non-crystalline Si₀.₄₇Na₀.₃₉Mg₀.₁₄O₁.₂₈ by ML-r2SCAN+rVV10 (remark: a learned potential made the glass) => ρ 2.47 g cm⁻³